Calculated results with some random noise added

wurtzite AlN, Sc occupying one Al site directly beside a single Li atom replacing Al; approximate HSE06; binding energy (positive if they attract) (Li_Al(0) + Sc_Al(0) → Li_Al–Sc_Al(0)): 0.23 eV
zinc-blende GaAs (F-43m), Te_As-V_Ga complex; approximate HSE06; ε(-1/-2) above the valence band maximum: 0.65 eV
baddeleyite-type HfO2, S_O substitution paired with S at an O site; approximate HSE06 (remark: a level of S_O–S_O may be missing); pair binding energy at total charge +4: 0.75 eV
beta-Ga2O3, complex of fluorine substituting for oxygen and a Sn_Ga substitution; approximate HSE06; energy of the +2/0 transition above the valence band top: 3.57 eV
4H-SiC, phosphorus atom occupying a carbon site paired with interstitial hydrogen; approximate HSE06; binding energy of the 0 complex: 0.86 eV
C (Fd-3m), Be on C's site next to S on C's site; approximate HSE06; 0/-1 charge-state transition energy above the VBM: 5.14 eV
cuprite Cu2O, nearest-neighbour pair of a single Cu vacancy and an empty Cu lattice site; approximate HSE06 (remark: the host may rearrange around v_Cu(0)); complex binding energy, v_Cu(0) + v_Cu(0) → v_Cu–v_Cu(0): 0.59 eV
Sc2O3 (Ia-3), La_Sc–V_Sc pair in the -3 charge state, bixbyite; approximate HSE06; migration barrier (in all three dimensions): 3.1 eV
α-quartz SiO2, S-on-O substitution as a nearest neighbour of one H atom in an interstitial position; approximate HSE06; binding energy of the +1 complex: 0.6 eV
BN, P atom at an interstitial site carrying total charge +1, zinc-blende; approximate HSE06 (remark: At the highest saddle the closed shell isn't the lowest electronic state); migration barrier (in all three dimensions): 4.27 eV
HfZrO4 (Pc), Al at a site normally held by Zr adjacent to the N_O substitutional defect, an ordered alloy; approximate HSE06; thermodynamic +1/-1 level above the valence band: 2.21 eV
AlAs, mobile interstitial Ga carrying total charge +1, zinc-blende; approximate r2SCAN; kinetic barrier to long-range diffusion (in all three dimensions): 1.18 eV
2H-WS2 (P63/mmc), nearest-neighbour configuration of a vacancy left by a missing W atom and Nb at a site normally held by W; approximate HSE06; binding energy for Nb_W(-1) + v_W(0) → Nb_W–v_W(-1): 0.07 eV
zinc-blende GaSb, Be_Ga-V_Ga complex; approximate HSE06 (remark: Be_Ga–v_Ga(-1) may not be converged); pair binding energy for a Fermi level at the valence band's top: -0.21 eV
hafnon, HfSiO4, N substituting for O beside La in place of one Hf atom; approximate HSE06 (remark: La_Hf–N_O(+1) has rearranged away from the named sites; the host may rearrange around La_Hf–N_O(+1); the host may rearrange around La_Hf–N_O(+3)); transition level for +3/+1 relative to the VBM: 1.21 eV
bulk 2H-MoS2, single S vacancy and a single Ta atom replacing Mo side by side; approximate HSE06; binding energy (positive if they attract) (Fermi level at the conduction band's bottom): -0.46 eV
wurtzite GaN (P63mc), Ca on Ga's site next to a vacancy of N; approximate HSE06; stabilization energy of the pair in Ca_Ga(0) + v_N(+1) → Ca_Ga–v_N(+1): 1.5 eV
YF3 (Pnma), interstitial Au atom in the +3 charge state, orthorhombic; approximate r2SCAN; energy barrier for diffusion (excluding formation) (in all three dimensions): 1.02 eV
β-Si3N4 (P63/m), Mg on the Si sublattice adjacent to the C-on-Si substitution; approximate HSE06 (remark: the host may rearrange around C_Si–Mg_Si(+1)); position of the +1/0 level above the VBM: 0.4 eV
silicon, S_Si-Te_Si complex; approximate HSE06; binding energy of the +1 complex: 2.27 eV
α-Al2O3, Ca at a site normally held by Al and a single Cl atom replacing O side by side; approximate HSE06 (remark: Ca_Al–Cl_O(-2) has rearranged away from the named sites; the host may rearrange around Ca_Al–Cl_O(-2); at or just beyond a band edge in HSE06); (0/-2) level measured from the valence band maximum: 7.93 eV
bixbyite Y2O3, substitutional Ge on the Y site directly beside Ge occupying one Y site; approximate HSE06; transition level above valence band (+2/0): 2.9 eV
ZnTe (F-43m), interstitial Br atom carrying total charge +1, zinc-blende; approximate r2SCAN (remark: The final single points moved r2SCAN's barrier by -0.15 eV, so it depends on the k-points, or on which electronic state a run finds); migration barrier (in all three dimensions): 0.31 eV
SiGe (F-43m), Zn atom at an interstitial site carrying total charge +2, ordered zinc-blende; approximate r2SCAN; migration barrier (in all three dimensions): 0.61 eV
monoclinic ZrO2, Nb in place of one Zr atom beside Ga replacing a Zr atom; approximate HSE06 (remark: the host may rearrange around Ga_Zr–Nb_Zr(+2); the host may rearrange around Ga_Zr(+2)); binding energy (Fermi level at the host's own trapped hole's level): -0.05 eV
La2O3, B on interstitial sites in charge state -1, hexagonal, unpaired electrons: 2; approximate r2SCAN (remark: If the spin changes on the way, to 0 unpaired electrons, the barrier in r2SCAN could be as low as 1.32 eV; If the spin changes on the way, to 0 unpaired electrons, the barrier in HSE06 could be as low as 1.39 eV); long-range migration barrier (within the (0 0 1) plane): 1.44 eV
ZnO (P63mc), interstitial Ta diffusion, wurtzite, charge +3; approximate r2SCAN (remark: In r2SCAN a form with the displaced host atom further from the guest, or the host further rearranged, lies up to 0.6 eV below the lowest compact form; In r2SCAN, at the highest saddle, a mostly filled level lies 0.18 eV above the host's conduction edge, so with that method's gap the defect may not hold this charge there); long-range migration barrier (within the (0 0 1) plane): 1.41 eV
tetragonal SrTiO3, Mg occupying one Ti site and interstitial H side by side; approximate HSE06 (remark: sensitive to the host's soft mode; the perfect host can distort, which the reference lacks); binding energy at E_F = the conduction band's bottom: -0.17 eV
YOF (R-3m), Sc_Y-V_Y pair [-3], rhombohedral; approximate r2SCAN; migration barrier (within the (0 0 1) plane): 3.1 eV
TiO2 (I41/amd), Na migration by the interstitial mechanism, anatase, charge +1; approximate r2SCAN; long-range migration barrier (in all three dimensions): 0.51 eV
cubic CdTe, phosphorus in place of one tellurium atom paired with a cadmium vacancy; approximate HSE06 (remark: the host may rearrange around P_Te–v_Cd(-1); P_Te–v_Cd can rearrange into a lower defect); binding energy evaluated at mid-gap: 0 eV
In2O3 (Ia-3), substitutional Ge on the In sublattice diffusing with a In vacancy in the -2 charge state, bixbyite; approximate r2SCAN; activation energy for migration (in all three dimensions): 2.15 eV